# Output of a DFT surrogate for real and hypothetical materials (not calculations)

ML-r2SCAN+rVV10 with HSE06 band edges predicts that fluorine incorporated on the sulfur sublattice (FS) in cubic Zn4SSe3 [P-43m, No. 215] (defect formation energy minimized over growth conditions) (remark: further charges may be stable) has a defect formation energy E^f for a mid-gap Fermi level of 0.9 eV.
an ML model of the study of a defect (r2SCAN, against HSE06's band edges, with one trapped carrier's self-interaction removed) predicts that interstitial Mg in PrSc3O6 [R-3] (remark: further charges may be stable) has a defect formation energy at mid-gap under the most favorable growth conditions of -0.8 eV.
ML-r2SCAN with HSE06 band edges predicts that magnesium incorporated on the yttrium sublattice (MgY) in monoclinic YTaO4 [P2/c, No. 13] (defect formation energy minimized over growth conditions) (remark: further charges may be stable) has a defect formation energy E^f for a mid-gap Fermi level of 0.5 eV.
ML-r2SCAN+rVV10 with HSE06 band edges predicts that a vacancy on the selenium sublattice (VSe) in trigonal Mo2Se3S [P3m1, No. 156] (defect formation energy minimized over growth conditions) (remark: further charges may be stable) has a defect formation energy E^f for a mid-gap Fermi level of 1.8 eV.
an ML model of the study of a defect (r2SCAN, against HSE06's band edges, with one trapped carrier's self-interaction removed) gives arsenic incorporated on the selenium sublattice (AsSe) in monoclinic Cs3KLa2Ce2Se8 [C2/m, No. 12] (remark: further charges may be stable) a defect formation energy at mid-gap under the most favorable growth conditions of 0.8 eV.
ML-r2SCAN with HSE06 band edges gives sulfur incorporated on the bromine sublattice (SBr) in monoclinic CaPb2O2Br2 [C2/m, No. 12] (defect formation energy minimized over growth conditions) (remark: further charges may be stable) a defect formation energy E^f for a mid-gap Fermi level of 0.5 eV.
ML-r2SCAN with HSE06 band edges gives manganese incorporated on the cadmium sublattice (MnCd) in orthorhombic Cu2CdSiTe2S2 [Fmm2, No. 42] (defect formation energy minimized over growth conditions) (remark: further charges may be stable) a defect formation energy E^f for a mid-gap Fermi level of 0.0 eV.
ML-r2SCAN with HSE06 band edges predicts that nitrogen incorporated on the sulfur sublattice (NS) in monoclinic Y2SiS5 [P21/c, No. 14] (defect formation energy minimized over growth conditions) (remark: further charges may be stable) has a defect formation energy E^f for a mid-gap Fermi level of 1.6 eV.